* InSn4 (space group P6/mmm), (20-21) surface plane: ML-DFT-r2SCAN workfunction 4.1 eV
* HfSe2 monolayer supported on TiN(100): ML-r2SCAN+rVV10 work per unit area to rigidly separate the interface 0.9 J m⁻²
* Sr3Ag (space group Pm-3m), (110) surface plane: ML-RPBE E_surf 0.3 J m⁻²
* BeTe (space group P63mc), Na at the Be position (Na_Be): ML-r2SCAN+rVV10 with HSE06 band edges (remark: further charges may be stable) (+/0) defect level above the top of the valence band 0.0 eV
* Fmmm Rb2P3(111) on I41md TaP(101), fit 4: ML-r2SCAN+rVV10 (remark: this method failed a lab check) work of separation W_sep 1.1 J m⁻²
* Ga (space group P63/mmc), dilute Ca solute: ML-DFT-r2SCAN solution energy relative to the elemental solute -0.7 eV
* Rb4KNb5O15 (space group Pm): ML-r2SCANh E_f -2.7 eV per atom
* Ta3Nb4FeCo (space group I4/mmm), (001) surface plane: ML-r2SCAN+rVV10 workfunction 4.2 eV